Output of a DFT surrogate for known or invented materials.

[ML-r2SCAN] trigonal Nd3MnAlS7 in P3m1, 300 K: isotopically pure lattice thermal conductivity = 1.5 W/(m K)
[ML-r2SCAN] orthorhombic Y2Cu3BiO9 in Pnma: mean lattice thermal conductivity with one isotope of each element at 300 K by the Boltzmann equation in r2SCAN = 5 W/(m K)
[ML-r²SCAN+U] BaSrNiF6 in P-31c, at 300 K: isotopically pure lattice thermal conductivity = 1.6 W/(m K)
[ML-r2SCAN] Mg2AlSbO6 in R3, temperature: 300: mean lattice thermal conductivity with one isotope of each element at 300 K by the Boltzmann equation in r2SCAN = 16 W/(m K)
[ML-r2SCAN] monoclinic Na2LiMnO4 in P2/m, 300 K: isotopically pure lattice thermal conductivity = 5 W/(m K)
[ML-r2SCAN] NaReN2 in P63/mmc, temperature: 300: mean lattice thermal conductivity with one isotope of each element at 300 K by the Boltzmann equation in r2SCAN = 71 W/(m K)
[ML-r²SCAN+rVV10] monoclinic O8S in C2: mean lattice thermal conductivity with one isotope of each element at 300 K by the Boltzmann equation in r2SCAN = 1.4 W/(m K)
[ML-r2SCAN] monoclinic LiYbH4C6 in P2, temperature: 300: mean lattice thermal conductivity with one isotope of each element at 300 K by the Boltzmann equation in r2SCAN = 3 W/(m K)
[ML-r²SCAN+rVV10] PbB2S4 in Cccm, at 300 K: isotopically pure lattice thermal conductivity = 2.9 W/(m K)
[ML-r²SCAN+rVV10] monoclinic Cd3Te2S in Cc, 300 K: isotopically pure lattice thermal conductivity = 3 W/(m K)
[ML-r²SCAN+rVV10] triclinic Pb3In4O12 in P-1, 300 K: isotopically pure lattice thermal conductivity = 3.1 W/(m K)
[ML-r²SCAN+rVV10] Hg4SeS3 in P3221, temperature: 300: mean lattice thermal conductivity with one isotope of each element at 300 K by the Boltzmann equation in r2SCAN = 0.8 W/(m K)